Task: estimate the ML-HSE06 result for a Mg substitutional on Al in AlN (aluminum nitride) [P63mc, no. 186] (remark: further charges may be stable).
Answer: (0/-1) charge transition level above the VBM 0.69 eV

Q: What does ML-HSE06 give for Te on the Ge site in HfGeSb6Te12 [P3m1, no. 156] (remark: further charges may be stable)?
A: The (0/-1) charge transition level above the VBM is 0.52 eV.

Q: What does ML-r²SCAN with HSE06 band edges give for S on As's site in Ga3AlAs4 [P-43m] (remark: further charges may be stable)?
A: The (0/-1) charge transition level above the VBM is 1.76 eV.

Q: What does ML-r²SCAN with HSE06 band edges give for a N substitutional on O in Au2O3 (gold(III) oxide) [Fdd2, no. 43] (remark: further charges may be stable)?
A: The (0/-1) charge transition level above the VBM is 2.07 eV.

Q: What does ML-r²SCAN with HSE06 band edges give for a Mn substitutional on vanadium in BiVO4 (bismuth vanadate) [I41/a, no. 88] (remark: further charges may be stable)?
A: The (0/-1) charge transition level above the VBM is 1.78 eV.

Task: estimate the ML-r²SCAN with HSE06 band edges result for a N substitutional on O in BaAg2O2 [I41/amd, no. 141] (remark: further charges may be stable).
Answer: (0/-1) charge transition level above the VBM 1.51 eV

Q: What does ML-HSE06 give for Cu on the Zn site in CuZn2AlS4 [I-42m, no. 121] (remark: further charges may be stable)?
A: The (0/-1) charge transition level above the VBM is 0.81 eV.

Task: estimate the ML-HSE06 result for a Nb substitutional on Ti in monoclinic barium orthotitanate (remark: further charges may be stable).
Answer: (0/-1) charge transition level above the VBM 4.81 eV

Task: estimate the ML-HSE06 result for a Zn substitutional on Si in Cu2TiSnSi2O10 [P-1, no. 2] (remark: further charges may be stable).
Answer: (0/-1) charge transition level above the VBM 0.81 eV

Q: What does ML-HSE06 give for a Zn vacancy in ZnGe3Se4 [P-43m, no. 215] (remark: further charges may be stable)?
A: The (0/-1) charge transition level above the VBM is 0.06 eV.

Q: What does ML-r²SCAN with HSE06 band edges give for a Mg substitutional on Al in Al4B6O15 [R3, no. 146] (remark: further charges may be stable)?
A: The (0/-1) charge transition level above the VBM is 1.91 eV.

Q: What does ML-r²SCAN with HSE06 band edges give for a Ta vacancy in CaTa2O6 (calcium metatantalate) [Pbcn, no. 60] (remark: further charges may be stable)?
A: The (0/-1) charge transition level above the VBM is 2.10 eV.

Task: estimate the ML-r²SCAN with HSE06 band edges result for In on Zr's site in ZrF4 [P21/c] (remark: further charges may be stable).
Answer: (0/-1) charge transition level above the VBM 2.16 eV

Q: What does ML-r²SCAN+rVV10 with HSE06 band edges give for Fe on Be's site in Zn3BeTe4 [P-43m] (remark: further charges may be stable)?
A: The (0/-1) charge transition level above the VBM is 1.71 eV.

Task: estimate the ML-DD-RSH-CAM result for a Nb substitutional on Ti in TiSn2O6 [P-421m, no. 113] (remark: further charges may be stable).
Answer: (0/-1) charge transition level above the VBM 4.53 eV

Q: What does ML-HSE06 give for Mg on Al's site in AlCd2NiTe3S [Pmn21] (remark: further charges may be stable)?
A: The (0/-1) charge transition level above the VBM is 0.14 eV.